## Rb2PbI4 (Cmmm, no. 65)
ML-r²SCAN+rVV10 results
splitting of the top two valence bands: 0.416 eV

## BaBeGeTe4 (Ama2)
ML-r²SCAN+rVV10 results
splitting of the top two valence bands: 0.019 eV

## U3SBr3Cl4 (P21)
ML-r²SCAN+rVV10 results
splitting of the top two valence bands: 0.002 eV

## C2H6NO4RbS2 (P21/c)
ML-r²SCAN+rVV10 results
splitting of the top two valence bands: 0.000 eV